Surrogate-model predictions

crystal	theory	remark	work of separation [J/m²]
P2_1/m Ir4Si5 (001) covered by R-3m B13C2 (01-15)	ML-r²SCAN+rVV10	-	2.9
P-62m Pd2Si(11-21) on Pna21 BeSiN2(100)	ML-r²SCAN+rVV10	this method failed a lab check: work of separation	2.6